Estimates for ideal, clean interfaces

{"compound": "I4/mcm Hf2Ge(101) on I4/mcm Ir3Si(001)", "method": "estimated r²SCAN+rVV10", "W_sep [J m⁻²]": 4.91}
{"compound": "hexagonal MoC(11-20) covered by orthorhombic RuB2(110)", "method": "estimated r²SCAN+rVV10", "W_sep [J m⁻²]": 4.33}
{"compound": "P-6m2 ZrTe(10-10) on I-42m Cu2HgGeS4(001)", "method": "estimated r²SCAN+rVV10", "remark": "this method failed a lab check: work of separation", "W_sep [J m⁻²]": 0.55}
{"compound": "orthorhombic LaAsTe(001) covered by tetragonal ThOSe(001)", "method": "estimated r²SCAN+rVV10", "W_sep [J m⁻²]": 0.67}
{"compound": "cubic LaCd(111) covered by fcc Pt(111)", "method": "estimated r²SCAN+rVV10", "W_sep [J m⁻²]": 3.86}
{"compound": "tetragonal Pd4Se(001) covered by rhombohedral Bi3Se4(0001)", "method": "estimated r²SCAN+rVV10", "W_sep [J m⁻²]": 1.99}
{"compound": "tetragonal MnF2(101) covered by orthorhombic ScGe2(001)", "method": "estimated r²SCAN+rVV10", "remark": "this method failed a lab check: work of separation", "W_sep [J m⁻²]": 1.2}
{"compound": "Ag(001) coating on rhombohedral MoB2-structured MoB2(01−12)", "method": "estimated r²SCAN+rVV10", "remark": "this method has passed no lab check, and failed one on pairs that react", "W_sep [J m⁻²]": 2.45}